Calculated results with some random noise added

1. o-HfO2 (Pca21), Sr on Hf's site next to interstitial H: approximate HSE06 defect-pair binding energy for Sr_Hf(-2) + H_i(+1) → Sr_Hf–H_i(-1) 0.88 eV
2. θ-Al2O3, 1NN complex of the Mg_Al substitutional defect with Mg occupying one Al site: approximate HSE06 0/-1 thermodynamic level (from VBM) 0.32 eV
3. HfZrO4 (Pc), La on Hf's site next to Y on Zr's site, an ordered alloy: approximate HSE06 (remark: the host may rearrange around La_Hf–Y_Zr(+2); the host may rearrange around La_Hf(+1); the host may rearrange around Y_Zr(+1)) pair binding energy (La_Hf(+1) + Y_Zr(+1) → La_Hf–Y_Zr(+2)) 1.15 eV
4. monoclinic ZrO2, Ga occupying one Zr site and the O vacancy side by side: approximate HSE06 binding energy of the pair in charge state -1 1.44 eV
5. 4H-SiC (P63mc), complex of substitutional Al on the Si sublattice and a vacant Si site: approximate HSE06 (remark: Al_Si–v_Si can rearrange into a lower defect; v_Si can rearrange into a lower defect) binding energy (positive if they attract) (Al_Si(-1) + v_Si(-1) → Al_Si–v_Si(-2)) -0.76 eV
6. diamond cubic Si, zinc at a silicon site paired with a silicon interstitial: approximate HSE06 (remark: Zn_Si–Si_i(+2) has rearranged away from the named sites; Zn_Si–Si_i(+1) has rearranged away from the named sites) energy of the +2/+1 transition above the valence band top -0.18 eV